Values estimated by a neural network for possibly hypothetical materials (not first-principles results):

Within ML-r2SCAN+rVV10, Ti(0001) on K-ended KMgF3(001) (cubic perovskite structure) (remark: this method failed a lab check) is found to have a work of separation of 0.6 J/m².
Within ML-r2SCAN with HSE06 band edges, the Ca$_5$Si$_3$–AlN (0001) interface (remark: this method failed a lab check) is found to have an electron barrier of 2.0 eV.
Pb on S's site in Be4Te3S in P-4m2 was studied in an ML model of the study of a defect (r2SCAN, against HSE06's band edges) (remark: further charges may be stable), where its defect's formation energy in mid-gap, under the growth that favours it equals 2.5 eV.
Within ML-r2SCAN, the (100) surface of Sr4AsNS in I4mm (from the bulk band edges) is found to have an ionization potential of 2.8 eV.